At the ML-r²SCAN+U level, NiAsO3 (P21/c) shows a high-frequency dielectric constant ε∞ of 4.03.

At the ML-r²SCAN+rVV10 level, orthorhombic AuSn4(010)/zinc-blende ZnTe(100), lattice match 2 (remark: this method failed a lab check) shows a separation work of 0.57 J m-2.